Surrogate-model predictions

| Formula | Symmetry | System | Theory | Remark | Result |
|---|---|---|---|---|---|
| zinc-blende InP | - | 1NN complex of the S_P substitutional defect with a single Be atom replacing In | ML-HSE06 | - | binding energy evaluated at the conduction band's bottom 0.43 eV |
| 2H-WS2 | - | nearest-neighbor pair of an extra, interstitial sodium atom and an iron interstitial | ML-HSE06 | - | binding energy for E_F pinned at the valence band's top -0.67 eV |
| HfZrO4 | Pc | Si_Zr substitutional defect adjacent to Fe at a site normally held by Zr, an ordered alloy | estimated HSE06 | shallow levels aren't counted | 0/-1 ionization level above the VBM 1.26 eV |
| h-BN | P63/mmc | Mg on B's site next to Nb on B's site | ML-predicted HSE06 | - | reaction energy gain for Mg_B(-1) + Nb_B(+1) → Mg_B–Nb_B(0) 1.78 eV |
| ceria (CeO2) | Fm-3m | N_O substitutional defect paired with Na on the Ce sublattice at nearest-neighbour distance | ML-HSE06 | shallow levels aren't counted | ε(+4/+2) above the valence band maximum 1.08 eV |
| zinc-blende ZnTe | - | Be(i), q = +2 | ML-r2SCAN | - | long-range migration barrier 0.55 eV |
| tetragonal ZrO2 | - | Nb(Zr) diffusing via V(Zr) in charge state -3 | estimated r2SCAN | - | migration barrier 3.31 eV |
| rhombohedral LaAlO3 | R-3c | Cd occupying one La site and Y at a site normally held by Al side by side | ML-estimated HSE06 | - | binding energy (positive if they attract) (Cd_La(+1) + Y_Al(+1) → Cd_La–Y_Al(+2)) 0.59 eV |
| beta-Ga2O3 | C2/m | single Sn atom replacing Ga as a nearest neighbour of an interstitial Fe atom | ML-predicted HSE06 | - | pair binding energy at total charge +2 -0.54 eV |
| β-Si3N4 | P63/m | first-neighbour pair formed by Mg at a site normally held by Si and one In atom in place of a host Si atom | surrogate HSE06 | shallow levels aren't counted | transition level above valence band (0/-1) 0.68 eV |
| C | Fd-3m | nearest-neighbour configuration of a single Ba atom replacing C and the Si-on-C substitution | estimated HSE06 | shallow levels aren't counted | 0/-1 level relative to the VBM 3.94 eV |
| β-SiC | - | nearest-neighbour configuration of a single Pd atom replacing C and Se at a site normally held by C | ML-estimated HSE06 | - | energy lowering upon pairing, Pd_C(+1) + Se_C(+2) → Pd_C–Se_C(+3) -0.71 eV |
| c-In2O3 | - | nearest-neighbour configuration of a single P atom replacing O and Ba substituting for In | ML-HSE06 | shallow levels aren't counted | +2/0 thermodynamic level (from VBM) 2.27 eV |
| θ-Al2O3 | - | nearest-neighbor pair of interstitial iron and indium substituting for aluminum | surrogate HSE06 | shallow levels aren't counted | transition level for +3/+2 relative to the VBM 0.68 eV |
| monoclinic HfO2 | - | Fe_Hf-V_O pair | surrogate HSE06 | - | equilibrium binding energy at mid-gap 1.36 eV |
| hexagonal La2O3 | - | bromine in place of one oxygen atom next to sodium in place of one lanthanum atom | estimated HSE06 | - | binding energy (positive if they attract) (Br_O(+2) + Na_La(0) → Br_O–Na_La(+2)) 1.34 eV |
| C-type Y2O3 | - | first-neighbour pair formed by Cl occupying one O site and a single Ge atom replacing Y | ML-predicted HSE06 | - | equilibrium binding energy at mid-gap 0.83 eV |
| quartz-type GeO2 | - | W on the Ge sublattice directly beside the Ti-on-Ge substitution | ML-estimated HSE06 | shallow levels aren't counted | +2/+1 ionization level above the VBM 2.88 eV |
| zinc-blende GaAs | - | C on As's site next to interstitial Cl | estimated HSE06 | shallow levels aren't counted | 0/-1 ionization level above the VBM 1.17 eV |
| rutile TiO2 | P42/mnm | Ag_Ti substitution paired with a Na atom occupying a Ti site | estimated HSE06 | - | binding energy for E_F pinned at the host's own trapped hole's level 0.59 eV |
| rutile SnO2 | P42/mnm | Na_Sn substitution beside a Mg atom occupying a Sn site | ML-estimated HSE06 | shallow levels aren't counted | -2/-3 charge-state transition energy above the VBM 1.98 eV |
| crystalline InGaZnO4, with Ga and Zn ordered in rows | - | substitutional Ca on the Ga site and the In vacancy side by side | ML-predicted HSE06 | - | stabilization energy of the pair in Ca_Ga(-1) + v_In(0) → Ca_Ga–v_In(-1) 0.64 eV |
| zinc-blende SiGe | - | C_Si-O_Ge complex, an ordered alloy | ML-estimated HSE06 | - | energy lowering upon pairing, C_Si(0) + O_Ge(-1) → C_Si–O_Ge(-1) 0.89 eV |
| sphalerite ZnSe | - | As on Se's site next to Zr on Zn's site | estimated HSE06 | - | complex binding energy for total charge 0 0.72 eV |
| AlN | P63mc | Ge migration by the interstitial mechanism, wurtzite, charge +2 | ML-HSE06 | - | long-range migration barrier 1.17 eV |
| tetragonal SrTiO3 | - | Te on the O site paired with a O vacancy in the +2 charge state | ML-r2SCAN | - | energy barrier for diffusion (excluding formation) 2.25 eV |
| wurtzite GaN | - | complex of an extra, interstitial Cl atom and a F interstitial | estimated HSE06 | - | binding energy of the pair in charge state +1 1.06 eV |
| TaN | P-6m2 | Se migration by the vacancy mechanism, WC-type, on N's site, paired with a vacancy of N | estimated r2SCAN | - | kinetic barrier to long-range diffusion 5.23 eV |
| α-quartz SiO2 | - | O interstitial beside C substituting for O | surrogate HSE06 | - | energy released by the reaction C_O(0) + O_i(-2) → C_O–O_i(-2) 1.39 eV |
| zinc-blende GaSb | F-43m | Ga_Sb-La_Ga complex | ML-predicted HSE06 | - | binding energy (positive if they attract) (Ga_Sb(0) + La_Ga(0) → Ga_Sb–La_Ga(0)) 0.56 eV |
| zinc-blende AlAs | F-43m | Cl_As-Ga_Al complex | ML-estimated HSE06 | shallow levels aren't counted | +2/+1 level below the conduction band minimum 0.82 eV |
| Ge | Fd-3m | interstitially diffusing P in the +3 charge state, diamond-cubic | ML-predicted r2SCAN | - | hopping barrier for long-range diffusion 1.03 eV |